| formula | symmetry | system | functional | remark | result |
|---|---|---|---|---|---|
| (11-2) monoclinic FeMn5 surface | C2/m, No. 12 | - | ML-r2SCAN | - | surface energy 1.8 J/m2 |
| tetragonal V3Y3Na2O18 | I4_1/amd, No. 141 | N_O | ML-r2SCAN with HSE06 band edges | further charges may be stable | transition level above valence band (+1/0) 1.4 eV |
| rhombohedral ScLiO2 | R-3m, No. 166 | interstitial Li (Li_i) diffusion, ion charge: 1, path: the easiest | ML-HSE06 on a learned potential's paths | - | migration barrier 0.4 eV |
| rhombohedral ReTm6O12 | R-3, No. 148 | - | ML-r2SCAN | - | mean electron effective mass 5 m_e |